Surrogate-model predictions

FeNi3(110) on a Ca2Sn(100) substrate | surrogate r²SCAN+rVV10 (remark: this method failed a lab check: work of separation) | work of separation: 1.97 J/m²
Ti2O(0001) on a Ba5Ta4O15(0001) substrate | surrogate r²SCAN+rVV10 (remark: this method failed a lab check: work of separation) | work of separation: 1.9 J/m²